Surrogate-model predictions

| formula | functional | remark | work of separation [J/m2] |
|---|---|---|---|
| MgCu2-type YNi2(100)/tetragonal Mo5Si3(100) interface | surrogate r²SCAN+rVV10 | - | 4.07 |
| hexagonal NbN(10-11)/orthorhombic TlF3(010) interface | surrogate r²SCAN+rVV10 | this method failed a lab check: work of separation | 6.41 |
| P6/mmm HfB2(11-20) on Pm-3n Nb3Te(100) | surrogate r²SCAN+rVV10 | - | 4.7 |
| Fm-3m ScAs(100) on P-3m1 Sb2Te(0001) | surrogate r²SCAN+rVV10 | - | 0.54 |
| B1 LiF(100)/PuBr3-type DyCl3(010) interface | surrogate r²SCAN+rVV10 | - | 0.21 |
| face-centered cubic Pd(111)/hexagonal AuSn(0001) interface | surrogate r²SCAN+rVV10 | - | 2.93 |
| hexagonal MnAs(10-10)/hexagonal MoN(10-11) interface | surrogate r²SCAN+rVV10 | - | 1.96 |
| Cmcm SnSe(010) on I-42m Cu2ZnGeSe4(001) | surrogate r²SCAN+rVV10 | - | 0.49 |
| AlB2-type YbSi2(11-21)/cubic TiIr3(110) interface | surrogate r²SCAN+rVV10 | - | 4.83 |
| hexagonal MoP(10-11)/hexagonal MgB2(10-11) interface | surrogate r²SCAN+rVV10 | - | 2.99 |
| B1 NdS(100)/tetragonal Fe2B(101) interface | surrogate r²SCAN+rVV10 | - | 1.87 |
| Fm-3m Li2Se(110) on Fddd Sc2S3(001) | surrogate r²SCAN+rVV10 | - | 0.62 |
| Fm-3m Pt(110) on R-3m Sr2NI(0001) | surrogate r²SCAN+rVV10 | this method failed a lab check: work of separation | 0.67 |
| hexagonal close-packed Os(10-10)/tetragonal Ca4As2O(001) interface | surrogate r²SCAN+rVV10 | this method failed a lab check: work of separation | 2.49 |
| I4/mcm Cr5B3(112) on P4/mmm NbIr(101) | surrogate r²SCAN+rVV10 | - | 5.12 |
| TiSi2(001) (Fddd)/tetragonal YSi2(001) interface | surrogate r²SCAN+rVV10 | - | 2.28 |
| R32 Ni3S2(10-11) on Fm-3m AgCl(110) | surrogate r²SCAN+rVV10 | this method failed a lab check: work of separation | 0.91 |
| face-centered cubic Th(100)/cubic FeSi(100) interface | surrogate r²SCAN+rVV10 | this method failed a lab check: work of separation | 3.77 |
| monoclinic TiO(001)/hexagonal Dy(0001) interface | surrogate r²SCAN+rVV10 | - | 2.92 |
| P-3m1 CaMg2As2(10-11) on P-3m1 BaMg2Sb2(0001) | surrogate r²SCAN+rVV10 | - | 0.89 |
| CuAu-type NbIr(100)/orthorhombic Ni2Si(101) interface | surrogate r²SCAN+rVV10 | - | 4.73 |
| orthorhombic Ag3PS4(100)/chalcopyrite AgAlTe2(101) interface | surrogate r²SCAN+rVV10 | - | 0.7 |
| tetragonal ZnGeP2(101)/orthorhombic RuAs2(001) interface | surrogate r²SCAN+rVV10 | - | 1.58 |
| orthorhombic Pd2B(010)/orthorhombic CsS(101) interface | surrogate r²SCAN+rVV10 | this method failed a lab check: work of separation | 0.85 |